Estimated by a model fitted to DFT

| formula | system | method | binding energy (positive if they attract) (B_Si(-1) + I_Si(+1) → B_Si–I_Si(0)) [eV] |
|---|---|---|---|
| 4H-carborundum | B_Si-I_Si associate | surrogate HSE06 | 0.82 |